Estimated by a model fitted to DFT

Calculations on Pd diffusing interstitially in ZnSe (+1 charge state) with surrogate r2SCAN yield a migration barrier of 0.2 eV. Calculations on Lu on Hf's site next to Re on Zr's site in HfZrO4 [Pc] (an ordered alloy) with estimated HSE06 yield a pair binding energy (neutral pair from neutral constituents, isolated defects minus complex) of 3.3 eV. With estimated HSE06, we obtain for Cu diffusing interstitially in corundum Al₂O₃ [No. 167] (neutral) a migration barrier of 1.44 eV. With ML-predicted HSE06, we obtain for the vacancy-C pair (V_Ge–Cᵢ) in Ge a pair binding energy (V_Ge× + Cᵢ• ⇌ (V_Ge-Cᵢ)•, isolated defects minus complex) of 2.62 eV. Calculations on the C-Cr pair (C_Si–Crᵢ) in α-quartz SiO₂ with estimated HSE06 (remark: shallow levels aren't counted) yield an acceptor ionization energy (0/-1) of 6.57 eV. Calculations on V_Si-mediated Pd_Si diffusion in fluorite-type CoSi₂ [No. 225] with ML-estimated r2SCAN yield a migration barrier of 1.86 eV. With ML-estimated HSE06, we obtain for Fe on Al's site next to interstitial H in wurtzite AlN [P63mc] a pair binding energy (Fe_Al× + Hᵢ′ ⇌ (Fe_Al-Hᵢ)′, isolated defects minus complex) of 0.58 eV. Calculations on the C-H pair (C_Si–Hᵢ) in sinoite (Si₂N₂O) with ML-predicted HSE06 (remark: shallow levels aren't counted) yield a (+1/-1) charge transition level above the VBM of 3.51 eV.